| Compound | Space group | Case | Theory | Remark | Result |
|---|---|---|---|---|---|
| La2Zr2Se7 | Fd-3m, #227 | (100) surface plane | ML-r²SCAN | - | specific surface energy 0.56 J/m² |
| Cu15Au4Ge | P4/mmm, #123 | (115) surface plane | ML-r²SCAN | - | workfunction 4.89 eV |
| (TiO2)0.551(Y2O3)0.232(Ta2O5)0.217 glass | - | - | ML-r2SCAN+rVV10 | a learned potential made the glass | tensile modulus 111 GPa |
| Fe70Y21Si9 glass (at.%) | - | - | ML-r²SCAN | a learned potential made the glass | mass density 6.25 g/cm³ |